Surrogate-model predictions

Calculations on Ta on B's site next to interstitial Cu in h-BN (P63/mmc) with ML-HSE06 hybrid DFT yield a complex binding energy for $\mathrm{Ta_{B}}^{0}$ + $\mathrm{Cu_{i}}^{-}$ -> ($\mathrm{Ta_{B}}$–$\mathrm{Cu_{i}}$)$^{-}$ (energy released on pairing) of 2.74 eV.
Calculations on the carbon-manganese pair ($\mathrm{C_{Si}}$–$\mathrm{Mn_{i}}$) in 4H-carborundum with ML-predicted HSE06 hybrid DFT yield a complex binding energy for $\mathrm{C_{Si}}^{0}$ + $\mathrm{Mn_{i}}^{0}$ -> ($\mathrm{C_{Si}}$–$\mathrm{Mn_{i}}$)$^{0}$ (energy released on pairing) of 1.59 eV.
With ML-HSE06 hybrid DFT, we obtain for the titanium-tungsten pair ($\mathrm{Ti_{Al}}$–$\mathrm{W_{Al}}$) in wurtzite aluminium nitride (No. 186) a complex binding energy for $\mathrm{Ti_{Al}}^{-}$ + $\mathrm{W_{Al}}^{-}$ -> ($\mathrm{Ti_{Al}}$–$\mathrm{W_{Al}}$)$^{2-}$ (energy released on pairing) of 0.5 eV.
With ML-HSE06 hybrid DFT, we obtain for B on C's site next to interstitial N in C (Fd-3m) a complex binding energy for $\mathrm{B_{C}}^{-}$ + $\mathrm{N_{i}}^{-}$ -> ($\mathrm{B_{C}}$–$\mathrm{N_{i}}$)$^{2-}$ (energy released on pairing) of -0.93 eV.
With ML-estimated HSE06 hybrid DFT, we obtain for the zirconium-gallium pair ($\mathrm{Zr_{Ga}}$–$\mathrm{Ga_{i}}$) in wurtzite gallium(III) nitride (No. 186) a complex binding energy for Fermi level in the middle of the gap (energy released on pairing) of -0.83 eV.
Calculations on Ga on Si's site next to Y on Si's site in α-quartz SiO2 (P3221) with ML-predicted HSE06 hybrid DFT yield a complex binding energy for neutral defects (energy released on pairing) of 1.19 eV.
Calculations on the strontium-zinc pair ($\mathrm{Sr_{Zr}}$–$\mathrm{Zn_{Zr}}$) in baddeleyite (zirconium oxide) with ML-predicted HSE06 hybrid DFT yield a complex binding energy for neutral defects (energy released on pairing) of 1.42 eV.
With ML-HSE06 hybrid DFT, we obtain for P on Hf's site next to Y on Hf's site in HfZrO4 (Pc) (an ordered alloy) a complex binding energy for $\mathrm{P_{Hf}}^{+}$ + $\mathrm{Y_{Hf}}^{0}$ -> ($\mathrm{P_{Hf}}$–$\mathrm{Y_{Hf}}$)$^{+}$ (energy released on pairing) of 0.51 eV.